Estimates from a network trained on simulations for known or invented materials (not first-principles results):

| Compound | Space group | System | Method | Remark | Result |
|---|---|---|---|---|---|
| ZnS(001) contacted by Nb3Ga2 | - | - | ML-r2SCAN with HSE06 band edges | this method failed a lab check | Schottky barrier height for electrons 1.17 eV |
| cubic TiPdCoGa intermetallic | #216 | - | ML-r2SCAN meta-GGA | - | unscreened plasma frequency 2.70 eV |
| La19Mg3Co6Sn3W | Cm | - | ML-r2SCAN meta-GGA | - | K0 38.9 GPa |
| rhombohedral ordered Na0.8Li0.2Br | #166 | - | ML-HSE06 hybrid DFT | - | estimated band gap 5.56 eV |
| tetragonal zirconium tetrafluoride | #139 | (001) slab | an ML model of the study of adsorption in HSE06+D4 (starting from r2SCAN+rVV10's structures) | - | CO adsorption energy (HSE06+D4) -0.30 eV |
| hexagonal B1 Be3 H2 N4 Nd1 | #190 | - | ML-r2SCAN meta-GGA | - | enthalpy of formation -1.06 eV atom⁻¹ |
| triclinic C22H32CaN12O10 | #2 | - | ML-HSE06 hybrid DFT | - | estimated band gap 4.41 eV |
| tetragonal ordered Ba0.5Ca0.5Mn | #121 | (101) slab | ML-r2SCAN meta-GGA | - | work function Φ 2.36 eV |
| Rb3AuO(110) (Pm-3m) on a NaTlO2(10-11) (R-3m) substrate | - | - | ML-r2SCAN+rVV10 with HSE06 band edges | - | valence band lineup (Rb3AuO measured from NaTlO2) 1.43 eV |
| largely disordered Y3Ru on amorphous Al2O3 with 7 O/nm² between them | - | - | ML-r2SCAN meta-GGA | a learned potential made the glass; this method failed a lab check | WF_eff 3.10 eV |
| rhombohedral Ca2 Cu1 Li1 S2 Se1 | #160 | (10-14) slab | ML-r2SCAN meta-GGA | - | ionization potential (IP) 3.97 eV |
| ZnO(10-10) contacted by PtZn | - | - | ML-r2SCAN meta-GGA | - | interfacial energy per unit area (γ_int) 1.29 J m-2 |
| Ni3SiH | R-3c | (10-14) surface | ML-r2SCAN meta-GGA | - | surface energy γ 1.54 J m-2 |
| SrHfO3/BiScO3 interface, coherently strained to (001)-oriented SrTiO3 | - | - | an ML model of a dielectric-dependent hybrid + spin-orbit coupling | this method failed a lab check | valence band lineup (SrHfO3 measured from BiScO3) -1.38 eV |
| triclinic Na4WO5 (sodium tungsten oxide) | #2 | tungsten vacancy | ML-HSE06 hybrid DFT | further charges may be stable | transition level ε(0/-) measured from the VBM 2.36 eV |
| amorphous silicon germanium oxynitride (Si0.75Ge0.25O1.063N0.624) | - | - | ML-r2SCAN meta-GGA | a learned potential made the glass | εs 6.16 |
| tetragonal Ba2 O1 Te1 | #129 | silicon substitutional on tellurium, in the growth that favours it most | ML-r2SCAN+rVV10 with HSE06 band edges | further charges may be stable | E_form (EF at midgap) 2.26 eV |
| Ca3Pr2NdCo3O12 | P-1 | (133) surface | ML-r2SCAN meta-GGA | - | surface energy γ 1.28 J m-2 |
| tetragonal PdGa5 intermetallic | #140 | - | ML-r2SCAN meta-GGA | - | electrical resistivity at 300 K 25.5 uOhm cm |
| La6V2Cu3Pb3O20 | R3m | (11-20) surface | ML-r2SCAN meta-GGA | - | surface energy γ 0.85 J m-2 |
| Au2MnIn | F-43m | - | ML-r2SCAN meta-GGA | - | enthalpy of formation -0.23 eV atom⁻¹ |
| Ru7C2O6 | R-3m | - | ML-r2SCAN meta-GGA | - | shear elastic modulus 91 GPa |
| tetragonal LiPbWF8 (lithium lead tungsten fluoride) | #82 | - | ML-HSE06 hybrid DFT | - | estimated band gap 2.91 eV |
| triclinic C20H14ClNO4 | #2 | - | ML-r2SCAN meta-GGA | - | εs 4.17 |
| PbMgGeS4 | I-4 | - | ML-rev-vdW-DF2 | - | estimated band gap 2.19 eV |
| Ge2Sc2O7/WS2 monolayer interface | - | - | ML-r2SCAN with hybrid band edges | a learned potential made the glass; this method failed a lab check | conduction band lineup (Ge2Sc2O7 measured from WS2) 1.16 eV |
| Cs3ZnH5 | I4/mcm | Mn on Zn's site | ML-r2SCAN with HSE06 band edges | further charges may be stable | transition level ε(0/-) measured from the VBM 3.58 eV |
| La3YTa4Si8Ge4 | Cmmm | - | ML-r2SCAN meta-GGA | - | estimated band gap 0.00 eV |
| orthorhombic NbPdPt intermetallic | #44 | - | ML-r2SCAN meta-GGA | - | estimated band gap 0.00 eV |
| orthorhombic Ag5 Bi1 Cs12 Cu1 Ta5 Te24 | #22 | - | ML-r2SCAN meta-GGA | - | enthalpy of formation -0.76 eV atom⁻¹ |
| Ti0.8In0.2O1.9/4H-SiC interface | - | - | ML-r2SCAN with hybrid band edges | a learned potential made the glass; this method failed a lab check | conduction band lineup (Ti0.8In0.2O1.9 measured from 4H-SiC) -0.44 eV |
| a-W-Ca (40 at.% Ca, balance W) | - | - | ML-r2SCAN meta-GGA | a learned potential made the glass; the modulus is about 15% above a fully relaxed glass's | E 48.7 GPa |